Compound, Symmetry, Method, Ionization energy [eV]
(011)-oriented Al2AsO5 surface, Cmcm, ML-r²SCAN, 6.41